Estimated by a model fitted to DFT

estimated r²SCAN+rVV10 run on P6/mmm YGa2(10-11) on Fm-3m Li2Te(111) (remark: this method failed a lab check: work of separation) finished: work per unit area to separate the interface into two free surfaces = 0.7 J m⁻²
estimated r²SCAN+rVV10 run on R3̄ La₄Ti₃O₁₂ (0001) on a Fm3̄m potassium telluride (111) substrate finished: work per unit area to separate the interface into two free surfaces = 1 J m⁻²
estimated r²SCAN+rVV10 run on P1̄ HZO (001) [baddeleyite (001)] on a P4/nmm bismuth oxyiodide (001) substrate finished: work per unit area to separate the interface into two free surfaces = 0.2 J m⁻²
estimated r²SCAN+rVV10 run on Pnma BaCu₂S₂ (100) on a 4H silicon carbide (101̄0) substrate finished: work per unit area to separate the interface into two free surfaces = 2.5 J m⁻²
estimated r²SCAN+rVV10 run on WSi-terminated pentatungsten trisilicide (110) (W5Si3 type)–cobalt (0001) interface (remark: this method has passed no lab check, and failed one on pairs that react) finished: reversible work per unit area to separate the interface into two free surfaces = 4.6 J m⁻²
estimated r²SCAN+rVV10 run on P6₃/mmc beryllium (0001) on an I4̄2d CaGeN₂ (110) substrate (remark: this method failed a lab check: work of separation) finished: work per unit area to separate the interface into two free surfaces = 1.6 J m⁻²
estimated r²SCAN+rVV10 run on P3̄1m ditantalum nitride (101̄0) on a C2/c Pd₅B₂ (100) substrate finished: work per unit area to separate the interface into two free surfaces = 4.1 J m⁻²
estimated r²SCAN+rVV10 run on P4/nmm CuMnAs (100) on a F4̄3m boron phosphide (111)B substrate (remark: this method failed a lab check: work of separation) finished: work per unit area to separate the interface into two free surfaces = 1.8 J m⁻²
estimated r²SCAN+rVV10 run on P4/nmm Ta₂Se (001) on a Fm3̄m iridium (110) substrate finished: work per unit area to separate the interface into two free surfaces = 1.7 J m⁻²
estimated r²SCAN+rVV10 run on I4₁md niobium arsenide (103) on a P3̄m1 Co₂AlSi₂ (0001) substrate finished: work per unit area to separate the interface into two free surfaces = 1.9 J m⁻²
estimated r²SCAN+rVV10 run on P4₂/n Nb₃Si (100) on an I4₁/a calcium molybdate (001) substrate (remark: this method failed a lab check: work of separation) finished: work per unit area to separate the interface into two free surfaces = 1.8 J m⁻²
estimated r²SCAN+rVV10 run on P6₃/m Nb₃S₄ (101̄0) on an I4₁md niobium phosphide (001) substrate finished: work per unit area to separate the interface into two free surfaces = 2.9 J m⁻²
estimated r²SCAN+rVV10 run on Fm-3m Cs2PbCl6(100) on R-3 BaSnF6(10-10) finished: work per unit area to separate the interface into two free surfaces = 0.3 J m⁻²
estimated r²SCAN+rVV10 run on Pnma nickel germanide (011) on a P6₃/mmc AuSn (101̄0) substrate finished: work per unit area to separate the interface into two free surfaces = 1.6 J m⁻²
estimated r²SCAN+rVV10 run on Fm3̄m titanium carbide (100) on a P6₃/mmc SrAgP (101̄4) substrate (remark: this method failed a lab check: work of separation) finished: work per unit area to separate the interface into two free surfaces = 1 J m⁻²
estimated r²SCAN+rVV10 run on Im3̄m tantalum (100) on a P6₃/mcm Hf₅Ge₃ (101̄0) substrate finished: work per unit area to separate the interface into two free surfaces = 4.3 J m⁻²
estimated r²SCAN+rVV10 run on Cmcm V₂B₃ (010) on an I4̄2d CuBSe₂ (110) substrate (remark: this method failed a lab check: work of separation) finished: work per unit area to separate the interface into two free surfaces = 2.6 J m⁻²
estimated r²SCAN+rVV10 run on Pmmn Ag₃Sn (001) on a R3̄m KHoS₂ (101̄1) substrate (remark: this method failed a lab check: work of separation) finished: work per unit area to separate the interface into two free surfaces = 0.6 J m⁻²
estimated r²SCAN+rVV10 run on P4/mmm CoPt (101) on a P2₁/c Pt₅Se₄ (001) substrate finished: work per unit area to separate the interface into two free surfaces = 2 J m⁻²
estimated r²SCAN+rVV10 run on Fm-3m Ac(100) on I-43m Ca4Al6O13(100) (remark: this method failed a lab check: work of separation) finished: work per unit area to separate the interface into two free surfaces = 1.4 J m⁻²
estimated r²SCAN+rVV10 run on Im3̄m tungsten (111) on a Fm3̄m platinum (100) substrate finished: work per unit area to separate the interface into two free surfaces = 5.8 J m⁻²
estimated r²SCAN+rVV10 run on Pnnm nickel diantimonide (010) on a Pm3̄m VIr₃ (110) substrate finished: work per unit area to separate the interface into two free surfaces = 3.4 J m⁻²
estimated r²SCAN+rVV10 run on P3̄1m ditantalum nitride (0001) on a R3̄m MgAl₂Se₄ (0001) substrate (remark: this method failed a lab check: work of separation) finished: work per unit area to separate the interface into two free surfaces = 0.9 J m⁻²
estimated r²SCAN+rVV10 run on Fd3̄m MgCu₂ (110) on a P1̄ magnesium pyrovanadate (010) substrate (remark: this method failed a lab check: work of separation) finished: work per unit area to separate the interface into two free surfaces = 1.2 J m⁻²